These calculated values have been blurred a little, so none is exact

α-quartz SiO2, Mg substituting for Si next to the V_O defect | approximate HSE06 (remark: the host may rearrange around Mg_Si–v_O(+2); a lower state of Mg_Si–v_O(+2) may be missing; Mg_Si–v_O(+2) may not be converged; the host may rearrange around Mg_Si(0)) | energy gain upon Mg_Si(0) + v_O(+2) → Mg_Si–v_O(+2): 2.62 eV
zinc-blende SiC, N at a site normally held by C in the first coordination shell of substitutional C on the Si site | approximate HSE06 | binding energy (positive if they attract) (between neutral defects): 0.79 eV
monoclinic ZrO2 (P21/c), complex of a single H interstitial and the O monovacancy at nearest-neighbour separation | approximate HSE06 | binding energy associated with v_O(+2) + H_i(+1) → v_O–H_i(+3): -0.36 eV
monoclinic HfO2 (P21/c), 1NN complex of N at an interstitial site with interstitial H | approximate HSE06 (remark: H_i–N_i can rearrange into a lower defect; N_i can rearrange into a lower defect) | binding energy evaluated at mid-gap: 0.85 eV
monoclinic Ga2O3, F_O-V_Ga pair | approximate HSE06 (remark: v_Ga can rearrange into a lower defect) | energy gain upon F_O(+1) + v_Ga(-3) → F_O–v_Ga(-2): 1.77 eV
rutile TiO2, complex of a single F atom replacing O and substitutional Al on the Ti site at nearest-neighbour separation | approximate HSE06 (remark: sensitive to the host's soft mode) | binding energy with pair and constituents neutral: 2.5 eV
wurtzite AlN (P63mc), Be at a site normally held by Al with the Be_Al substitutional defect as its nearest neighbour | approximate HSE06 (remark: the host may rearrange around Be_Al–Be_Al(+1)) | binding energy of the pair in charge state +1: 0.8 eV
cubic BN, nearest-neighbor pair of a H interstitial and C replacing a B atom | approximate HSE06 | fixed-charge binding energy (q = 0): 3.1 eV
zinc-blende GaAs, Se occupying one As site adjacent to a single In atom replacing Ga | approximate HSE06 | Fermi-level-dependent binding energy at mid-gap: -0.05 eV
β-Si3N4, B_Si-O_i complex | approximate HSE06 (remark: the host may rearrange around B_Si–O_i(-3); B_Si–O_i can rearrange into a lower defect; the host may rearrange around O_i(-2)) | binding energy (attraction positive) for B_Si(-1) + O_i(-2) → B_Si–O_i(-3): -0.37 eV
α-quartz GeO2 (P3121), Al on Ge's site next to P on Ge's site | approximate HSE06 | pair binding energy for a Fermi level at the host's own trapped hole's level: 0.09 eV
molybdenite (MoS2) (P63/mmc), P at a S site next to a H atom at an interstitial site | approximate HSE06 | binding energy, neutral complex from neutral partners: 2.91 eV